1. cubic MgAg (100) contact to tetragonal Sr4As2O (001): ML-r²SCAN+rVV10 with HSE06 band edges (remark: this method failed a lab check) barrier height Φ_Bn 0.4 eV